Estimates for ideal, clean interfaces

Crystal & Functional & Remark & W$_{sep}$ [J/m^2] \\
\hline
ThCl$_{4}$(001)/Ba$_{3}$In$_{2}$O$_{6}$(001) stack & ML-predicted r²SCAN+rVV10 & - & 0.77 \\
Tl(0001) on HfO2(001) (tetragonal zirconia structure) & ML-predicted r²SCAN+rVV10 & this method failed a lab check: a work of adhesion's change between two substrates & 0.46 \\
YH$_{2}$(111)/AuSn(10$\bar{1}$1) stack & ML-predicted r²SCAN+rVV10 & - & 1.63 \\
ScB$_{2}$(11$\bar{2}$0)/FePt(001) stack & ML-predicted r²SCAN+rVV10 & - & 4.2 \\
fluorite-structured ThO$_{2}$(111) with a Ce(111) overlayer & ML-predicted r²SCAN+rVV10 & this method failed a lab check: a work of adhesion's change between two substrates & 1.3 \\
I41/amd Sn(101) on Pm-3m TmMg(100) & ML-predicted r²SCAN+rVV10 & - & 2.53 \\
BaZrO$_{3}$(110)/t-ZrO$_{2}$(100) stack & ML-predicted r²SCAN+rVV10 & - & 1.59 \\
TaN(10$\bar{1}$1) (P$\bar{6}$2m)/HoMg(110) stack & ML-predicted r²SCAN+rVV10 & - & 3.07 \\